Surrogate-model predictions

wurtzite GaN (P63mc), Co at an interstitial site and the Be_i defect side by side | surrogate HSE06 (remark: shallow levels aren't counted) | charge transition level (+4/+3) below the conduction band minimum 2.55 eV
α-quartz SiO2, Si vacancy next to an extra, interstitial F atom | estimated HSE06 (remark: shallow levels aren't counted) | -3/-5 level below the conduction band minimum 1.51 eV
tetragonal SrTiO3, C_O-H_i complex | ML-estimated HSE06 (remark: shallow levels aren't counted) | distance of the +7/+5 level below the conduction band 1.58 eV
polar orthorhombic HfO2, Ti occupying one Hf site immediately neighbouring the Cu_Hf substitutional defect | estimated HSE06 (remark: shallow levels aren't counted) | CBM-referenced depth of ε(+1/0) 5.39 eV